A fitted model's guesses for materials that may not exist (not calculations).

With ML-DFT (r2SCAN), we obtain for the Pt-Au-In-Bi compound PtAuInBi (space group P-6m2, #187) a smallest intraband plasma frequency of 4.45 eV.

Calculations on francium calcium bromide (Fr3Ca2Br7) (space group I4/mmm, #139) with ML-DFT (r2SCAN) yield a density of 4.44 g/cm³.

With ML-DFT (r2SCAN), we obtain for Ta24Zn24Cu7Pd16Au (space group P-4m2, #115) a light transmittance τ_v of a 10 nm layer of 20.5 %.

Calculations on Au2SiO3 (space group C2/c, #15) with ML-DFT (r2SCAN) yield a magnetic moment of 0.000 μ_B/atom.

With ML-r²SCAN shifted to the HSE06 gap, we obtain for thulium niobium indium oxide (Tm2Nb3In11O27) (space group C2/m, #12) a static electronic birefringence of 0.045.

With ML-DFT (r2SCAN), we obtain for rubidium bismuth neptunium oxide (Rb2BiNpO6) (space group P-1, #2) a predicted lowest direct energy gap with spin–orbit effects of 0.62 eV.

With ML-r²SCAN+U, we obtain for yttrium gallium oxide (Y2GaO5) (space group Pnma, #62) a T_D of 489 K.

With ML-r²SCAN+rVV10, we obtain for the RuB2(110) (ruthenium diboride structure)/Ni(111) interface (remark: this method failed a lab check) an equilibrium contact angle of 38 °.

Calculations on potassium tin cerium fluoride (KSnCeF6) (space group P-31c, #163) with ML-r²SCAN+U shifted to the HSE06 gap yield a refractive index at 589 nm for light polarized along c of 1.53.

With ML-DFT (r2SCAN), we obtain for YBiGaSbO7 (space group Ima2, #46) a birefringence of 0.040.

With ML-HSE06 + spin-orbit coupling, we obtain for the junction between GaAs and AlxGa1−xAs (x = 0.125) (substrate: In0.625Ga0.375P(001)) a predicted bandgap of the second layer of 1.30 eV.

With ML-DFT (r2SCAN), we obtain for RhPt2B (space group Cmcm) a ħω of the lowest plasmon of 23.7 eV.

With ML-DFT (r2SCAN), we obtain for samarium oxysulfide (Sm2O2S) (space group P-3m1, #164) a maximum phonon gap of 19 cm⁻¹.

Calculations on ZnAl2Te2Po2 (space group Cc, #9) with ML-r²SCAN+rVV10 yield an electron density-of-states effective mass of 0.213 m0.

With ML-r²SCAN shifted to the HSE06 gap, we obtain for barium iridium oxide (Ba5Ir2O10) (space group C2221, #20) a refractive index in the long-wavelength limit of 2.49.

With ML-DFT (r2SCAN), we obtain for Sr4Sb6O19 (space group I23, #197) a vibrational free energy F_vib at T = 100 K of 66.7 meV/atom.